Approximate values from a learned model for real and hypothetical materials

compound & space group & case & functional & remark & result \\
\hline
Ba2Co5B4 & Fmmm & - & ML-r2SCAN meta-GGA & - & elastic stiffness C12 65 GPa \\
BaCaCd2Ga2 & P-3m1 & - & ML-r2SCAN meta-GGA & - & √⟨v_F²⟩ 5.73 ×10⁵ m/s \\
Ti3Ni2Ga & P4/mmm & - & ML-r2SCAN meta-GGA & - & mean-field ordering temperature 345 K \\
Na6HF5 & C2/m & - & ML-r2SCAN meta-GGA & - & mdh* 13.3 m_0 \\
VW2Mo2 & C2/m & - & ML-r2SCAN meta-GGA & - & modulus of elasticity in tension 329 GPa \\
Ge2MnPdAg & P4/nmm & - & ML-r2SCAN meta-GGA & - & ε1 at 633 nm -7.5 \\
Li3Ir2 & P42/mnm & - & ML-r2SCAN meta-GGA & - & reflectance at 633 nm 55.1 % \\
Ce3Cu4Ba4F2 & I4/mmm & - & ML-r2SCAN meta-GGA & - & reflectance at 450 nm 39.6 % \\
Y2HfH2C3O11 & C2/c & - & ML-r2SCAN meta-GGA & - & band gap Eg neglecting spin-orbit coupling (r2SCAN) 5.10 eV \\
Na2PtSe2 & Cmc21 & - & ML-r2SCAN meta-GGA & - & polaron mass for electrons 0.86 m_0 \\
Mn2Pd9Au & P4/mmm & - & ML-r2SCAN meta-GGA & - & wavelength at the reflectance minimum 499 nm \\
calcite-type MgCO3(10−14) covered by Au(111) & - & - & ML-r2SCAN+rVV10 & this method failed a lab check & interfacial work of adhesion (bounded above by 2γ of the metal) 0.435 J m⁻² \\
Ga2BSb3S8O4 & P21/c & at 300 K & ML-r2SCAN meta-GGA & - & median phonon mean free path for heat conduction 23.8 nm \\
Dy3PtAl3Si2 & P-62m & - & ML-r2SCAN meta-GGA & - & shear sound velocity 2.95 km s⁻¹ \\
Au2Ni3Ta & P4/mmm & - & ML-r2SCAN meta-GGA & - & elastic stiffness C66 63.8 GPa \\
Y10Sb2P4S3 & P-6 & - & ML-r2SCAN+rVV10 & - & electronic density of states N(EF) with SO coupling 0.418 per eV per atom \\